Estimates, from a fitted model

Columns: ML-estimated direct band gap [eV]; ML-estimated Debye temperature [kelvin]
BiS0.53Te0.47I | 1.16 130
GaSiP2 | 1.95 370
C9Li6I5F2O4 | 3.09 190